# Surrogate-model predictions for materials that may not exist

[ML-r²SCAN] Ga3SrAl2O (Fd-3m, No. 227): electrical resistivity at 300 K = 45.7 μΩ-cm